ThReB4 (Pmm2) by ML-DFT (r2SCAN) => interband contribution to ε2 at 3 eV 15.1
Ca3Er7Ge2 (R-3m) by ML-DFT (r2SCAN) => interband contribution to ε2 at 3 eV 7.9
Sr2Ni4Ge3Bi (P-4m2) by ML-DFT (r2SCAN) => interband contribution to ε2 at 3 eV 7.8
LaPdCd (P-62m) by ML-DFT (r2SCAN) => interband contribution to ε2 at 3 eV 9.5
Ti2SnGa (P21/m) by ML-DFT (r2SCAN) => interband contribution to ε2 at 3 eV 13.4
Nb2Pt3Pd3 (Pmmm) by ML-DFT (r2SCAN) => interband contribution to ε2 at 3 eV 27.4
Ca6Mg4Al12RhAu10 (P-4m2) by ML-DFT (r2SCAN) => interband contribution to ε2 at 3 eV 9.2
Ga3MgAl2 (P4/mmm) by ML-DFT (r2SCAN) => interband contribution to ε2 at 3 eV 7.22
Ba8RhAu2O (Cmmm) by ML-DFT (r2SCAN) => interband contribution to ε2 at 3 eV 3.98
ScHfAgRu (P4mm) by ML-DFT (r2SCAN) => interband contribution to ε2 at 3 eV 12.6
Sc4Ni2Pd (R-3m) by ML-DFT (r2SCAN) => interband contribution to ε2 at 3 eV 11.2
La2MgBi (P4/mmm) by ML-r²SCAN+rVV10 => interband contribution to ε2 at 3 eV 13.0
Y6Ni2Cu (P-62m) by ML-r²SCAN+rVV10 => interband contribution to ε2 at 3 eV 10.9
Mn3Co (P2/m) by ML-DFT (r2SCAN) => interband contribution to ε2 at 3 eV 19.5
Ca3Zn4Ge2 (C2/m) by ML-DFT (r2SCAN) => interband contribution to ε2 at 3 eV 8.9
Co3Rh2Se8 (C2/m) by ML-DFT (r2SCAN) => interband contribution to ε2 at 3 eV 13.2
Sc6MgRh5 (P63/mmc) by ML-DFT (r2SCAN) => interband contribution to ε2 at 3 eV 10.7
OsMg4 (Ccce) by ML-DFT (r2SCAN) => interband contribution to ε2 at 3 eV 13.6
Ni10Ga6B (P-31m) by ML-DFT (r2SCAN) => interband contribution to ε2 at 3 eV 8.5
MgBa2Co (Fm-3m) by ML-DFT (r2SCAN) => interband contribution to ε2 at 3 eV 7.11
Zr2MnGa9Pt5 (Amm2) by ML-DFT (r2SCAN) => interband contribution to ε2 at 3 eV 15.9
Sr2Ni2Sn3 (C2/m) by ML-DFT (r2SCAN) => interband contribution to ε2 at 3 eV 11.0
NdMnGe (P4/nmm) by ML-DFT (r2SCAN) => interband contribution to ε2 at 3 eV 13.0
Hf4TaRu5 (P4/mmm) by ML-DFT (r2SCAN) => interband contribution to ε2 at 3 eV 20.6